Surrogate-model predictions for real and hypothetical materials (not calculations)

Crystal  Space group  System  Method  Remark  Transition level above valence band (+1/0) [eV]
CaS (calcium sulphide)  Fm-3m  fluorine-on-sulfur substitution ($\mathrm{F_{S}}$)  ML-DD-RSH-CAM  further charges may be stable  3.98